Calculated results with some random noise added

monoclinic HfO2 [P21/c], In on Hf's site next to Ta on Hf's site; approximate HSE; binding energy (energy cost of separating the pair) for (In(Hf)–Ta(Hf))^{+1} formed from In(Hf)^{0} + Ta(Hf)^{+1}: 0.1 eV
2H-molybdenum disulphide [P6_3/mmc], F(S)-C(S) pair; approximate HSE; binding energy (energy cost of separating the pair) for Fermi energy at the valence band edge: 0.18 eV